Estimates, from a fitted model

# ML-estimated shear modulus [GPa]; ML-estimated coefficient of thermal conductivity [W/(cm K)]; ML-estimated hardness [GPa]; ML-estimated melting temperature [K]; ML-estimated ΔH_f [eV atom⁻¹]
rubidium barium fluoride (RbBaF3), 17 0.0189 0.81 1299 -3.64
HfN2, 190 0.236 25.8 2439 -1.31
lead zirconium fluoride (Pb2ZrF8), 24 0.0076 1.78 989 -3.08
Ce6Ho2Al4Ru6O27, 73 0.0310 13.1 1878 -2.86
yttrium zirconium silicide (YZrSi), 52 0.125 4.90 2228 -0.77
Pr2Si0.95Ge0.05TeO4, 47 0.0219 6.6 1882 -3.15
Nd2SrFe2O7, 74 0.0371 7.5 1975 -2.89
Ga0.06In0.94As, 29 0.107 3.88 1143 -0.29
Ba3Ag2(ZrS4)2, 29 0.0074 2.39 1583 -1.77
lithium copper silver phosphide (LiCu1.8Ag0.2P2), 39 0.409 4.10 1161 -0.34
Al2Ag4Pd, 42 0.65 4.08 1133 -0.28
Cs4Cr3F13, 16 0.0114 2.62 1110 -3.10
calcium zirconium fluoride (Ca2ZrF8), 36 0.0206 3.09 1215 -4.15
Cr-Al compound CrAl2, 64 0.131 5.1 1515 -0.16
NaNd2HO3, 48 0.0207 5.4 1678 -2.76
BaAl2In2Se7, 18 0.0055 2.85 1291 -1.14